Surrogate-model predictions

1. C2/m Pt3Si(11-1) on P63/mmc Sc2O2S(0001): ML-predicted r2SCAN+rVV10 (remark: this method failed a lab check: work of separation) work of separation 0.98 J/m²
2. HoRh(110) [Pm-3m] with a Nb4O5(100) [P42/nmc] overlayer: ML-predicted r2SCAN+rVV10 work of separation 3.47 J/m²
3. NdScO3(101) [Pnma] with a NdOBr(001) [P4/nmm] overlayer: ML-predicted r2SCAN+rVV10 work of separation 0.58 J/m²
4. SrMg(111) [Pm-3m] with a MgCu2(100) [Fd-3m] overlayer: ML-predicted r2SCAN+rVV10 work of separation 2.02 J/m²
5. Pm-3m BaMoO3(110) on R3m NiS(02-21): ML-predicted r2SCAN+rVV10 work of separation 1.26 J/m²
6. BP(100) [F-43m] with a Mg(0001) [P63/mmc] overlayer: ML-predicted r2SCAN+rVV10 (remark: this method failed a lab check: work of separation) work of separation 2.02 J/m²
7. InP(110) [F-43m] with an AcH2(111) [Fm-3m] overlayer: ML-predicted r2SCAN+rVV10 (remark: this method failed a lab check: work of separation) work of separation 1.25 J/m²
8. SiO2(101) [I-42d] with a MgCu2(111) [Fd-3m] overlayer: ML-predicted r2SCAN+rVV10 (remark: this method failed a lab check: work of separation) work of separation 2.61 J/m²